Surrogate-model predictions

{"compound": "HfZrO4", "space_group": "Pc", "system": "nearest-neighbor pair of Re in place of one Zr atom and Mg on the Hf site, an ordered alloy", "method": "ML-HSE06", "remark": "shallow levels aren't counted", "-1/-2 thermodynamic level (from VBM) [eV]": 3.97}
{"compound": "cubic Sc2O3", "space_group": "Ia-3", "system": "Ba occupying one Sc site with one N atom in an interstitial position as its nearest neighbour", "method": "ML-HSE06", "remark": "shallow levels aren't counted", "transition level below conduction band (-2/-3) [eV]": 1.13}
{"compound": "GaAs", "system": "Sc_int^+3, zinc-blende", "method": "ML-predicted r2SCAN", "migration barrier [eV]": 1.4}
{"compound": "diamond", "system": "S_C bound to a nearest-neighbour C vacancy in the -1 charge state", "method": "surrogate HSE06", "migration barrier [eV]": 7.53}
{"compound": "hexagonal BN", "system": "Ge on B's site next to interstitial H", "method": "surrogate HSE06", "neutral-state association energy [eV]": 3.81}
{"compound": "beta-Si3N4", "system": "single La atom replacing Si and the Ca-on-Si substitution on neighbouring sites", "method": "ML-HSE06", "Fermi-level-dependent binding energy at the valence band's top [eV]": 1.23}
{"compound": "m-ZrO2", "system": "P substituting for O paired with a N atom at an interstitial site", "method": "ML-HSE06", "remark": "shallow levels aren't counted", "-2/-3 charge-state transition energy above the VBM [eV]": 3.99}
{"compound": "silicon", "system": "single Ga atom replacing Si next to the Ag_Si substitutional defect", "method": "surrogate HSE06", "binding energy (positive if they attract) (Ag_Si(0) + Ga_Si(-1) → Ag_Si–Ga_Si(-1)) [eV]": 0.67}
{"compound": "SiGe, ordered as zinc blende (the real alloy is random)", "system": "nearest-neighbour configuration of the Co-on-Si substitution and an extra N atom between lattice sites", "method": "estimated HSE06", "remark": "shallow levels aren't counted", "0/-1 level, VBM-referenced [eV]": 0.71}
{"compound": "germanium", "system": "Mo atom occupying a Ge site paired with a K_i interstitial", "method": "ML-predicted HSE06", "binding energy with the Fermi level at the conduction band's bottom [eV]": 0.32}
{"compound": "α-quartz SiO2", "system": "nearest-neighbour configuration of the B_Si substitutional defect and an empty Si lattice site", "method": "ML-estimated HSE06", "remark": "shallow levels aren't counted", "-2/-3 thermodynamic level (from VBM) [eV]": 5.16}
{"compound": "α-GaN", "system": "Zr on the Ga sublattice as a nearest neighbour of Be occupying one Ga site", "method": "ML-predicted HSE06", "binding energy at E_F = the valence band's top [eV]": 0.19}
{"compound": "bulk 2H-MoS2", "system": "nearest-neighbour configuration of Ta occupying one Mo site and Be at an interstitial site", "method": "ML-HSE06", "binding energy for E_F pinned at mid-gap [eV]": 0.97}
{"compound": "fluorite CaF2", "system": "Au atom at an interstitial site, q = +1", "method": "ML-r2SCAN", "long-range migration barrier [eV]": 1.32}
{"compound": "hexagonal La2O3", "system": "In_La-V_O complex", "method": "ML-predicted HSE06", "equilibrium binding energy at mid-gap [eV]": 0.5}
{"compound": "m-HfO2", "system": "nitrogen substituting for oxygen paired with scandium on the hafnium site", "method": "ML-predicted HSE06", "energy gain upon N_O(+5) + Sc_Hf(0) → N_O–Sc_Hf(+5) [eV]": 1.49}